Estimated by a model fitted to DFT

formula & case & method & remark & result \\
\hline
4H-SiC & Be on C's site next to Bi on C's site & ML-estimated HSE06 & shallow levels aren't counted & transition level below conduction band (0/-1) 1.65 eV \\
h-BN & Mn_B-V_N pair & ML-estimated HSE06 & shallow levels aren't counted & distance of the -1/-2 level below the conduction band 0.2 eV \\
polar orthorhombic HfO2 & interstitial Cr next to interstitial Fe & ML-HSE06 & shallow levels aren't counted & +1/0 thermodynamic level below the CBM 2.33 eV \\